Surrogate-model predictions

ML-estimated DFT-HSE06 run on m-HfO2, La_Hf–Se_O (remark: shallow levels aren't counted) finished: ε(7+/5+) − E_v = 0.28 eV
ML-DFT-HSE06 run on 3C-SiC, B_Si–Sc_C (remark: shallow levels aren't counted) finished: ε(1+/0) − E_v = 1.05 eV
ML-estimated DFT-HSE06 run on alpha-Al2O3, Sn_Al–V_Al finished: binding energy E_b (Fermi energy at the conduction band edge, isolated defects minus complex) = -0.5 eV
surrogate DFT-HSE06 run on rutile GeO2 (P42/mnm), Ag on Ge's site next to Zn on Ge's site (remark: shallow levels aren't counted) finished: ε(1-/2-) − E_v = 1.43 eV
surrogate DFT-HSE06 run on monoclinic ZrO2 (P21/c), Cl on O's site next to S on O's site finished: binding energy E_b (Fermi energy at mid-gap, isolated defects minus complex) = 0.35 eV
ML-estimated DFT-HSE06 run on InGaZnO4 (P2/m), Zr on Zn's site next to interstitial Mn, an ordered alloy (remark: shallow levels aren't counted) finished: ε(2+/1+) − E_v = 2.95 eV
surrogate DFT-HSE06 run on wurtzite AlN (P63mc), Ta on Al's site next to interstitial N (remark: shallow levels aren't counted) finished: ε(2-/3-) − E_v = 5.6 eV
ML-DFT-r2SCAN run on Si, Hf interstitial migration, +4 charge state finished: migration barrier = 1.53 eV
ML-DFT-HSE06 run on CuAu-I ordered InGaAs2 (P-4m2), Be on Ga's site next to Fe on In's site, an ordered alloy finished: binding energy E_b (neutral defects, isolated defects minus complex) = 0.13 eV
ML-predicted DFT-HSE06 run on β-Si3N4, In_Si–O_N finished: binding energy E_b (Fermi energy at the valence band edge, isolated defects minus complex) = 0.98 eV
estimated DFT-HSE06 run on bixbyite In2O3 (Ia-3), Cu on In's site next to Mo on In's site (remark: shallow levels aren't counted) finished: ε(2+/1+) − E_v = 0.96 eV
ML-predicted DFT-HSE06 run on GaN, Mn_Ga–Zn_Ga finished: binding energy E_b (Fermi energy at the valence band edge, isolated defects minus complex) = 0.75 eV
ML-estimated DFT-HSE06 run on MgO, P_Mg–H_i finished: binding energy E_b ((P_Mg–H_i)^{2-} formed from P_Mg^{1-} + H_i^{1-}, isolated defects minus complex) = 2.19 eV
surrogate DFT-HSE06 run on CaF2 (Fm-3m), Y on Ca's site next to Zr on Ca's site (remark: shallow levels aren't counted) finished: ε(1-/2-) − E_v = 8.9 eV
surrogate DFT-r2SCAN run on InP, vacancy-mediated K diffusion on the In sublattice, -5 charge state finished: migration barrier = 2.12 eV
ML-estimated DFT-r2SCAN run on fluorite-type NiSi2 (Fm-3m), vacancy-mediated Se diffusion on the Ni sublattice finished: migration barrier = 3.11 eV